Learned estimates of DFT results for possibly hypothetical materials

Calculations on LiYO₂ in I4₁/amd with ML-DFT (r2SCAN) yield an electronic part of the relative permittivity at the r²SCAN level of 3.5.

With ML-r2SCAN+rVV10 with HSE06 band edges, we obtain for CaS(100) covered by Li₂Se(111) a valence band offset ΔEv (positive if lower in CaS) of 0.3 eV.

With ML-DFT (r2SCAN), we obtain for Gd₂Tl₇Ni₃Pt₃ in P6/mmm an intraband plasma energy at the r2SCAN level of 3.3 eV.

With ML-DFT (r2SCAN), we obtain for ZnHfSe₃ in P3̄1m an E_f of -1.2 eV per atom.